Estimated by a model fitted to DFT

Calculations on the V_N-H_i complex in orthorhombic Si2N2O with ML-estimated HSE06 yield a fixed-charge binding energy (q = +2) of 0.3 eV.
With estimated HSE06, we obtain for Fe migration by the interstitial mechanism in YOF (space group R-3m) (rhombohedral, charge +2) a long-range migration barrier of 2.06 eV.
With ML-estimated HSE06, we obtain for substitutional Ti on the Zn site and the Li_Zn substitutional defect side by side in zinc-blende ZnSe a binding energy of the 0 complex of 0.43 eV.
With estimated hybrid DFT (HSE06), we obtain for a complex of iron incorporated on the aluminum sublattice and a vanadium interstitial in corundum (alumina) a binding energy (positive if they attract) (Fe_Al(-2) + vanadium_i(-1) → Fe_Al–vanadium_i(-3)) of 1.23 eV.